Estimates from a network trained on simulations for possibly hypothetical materials (not simulated directly):

[ML-HSE06] Ba2Co3VS6(100) surface (C2/c), from the bulk band edges: ionization potential = 4.65 eV
[ML-HSE06] Sr3Er2O5Br2(114) surface (I4/mmm), from the bulk band edges (remark: 4f levels left out): ionization potential = 5.37 eV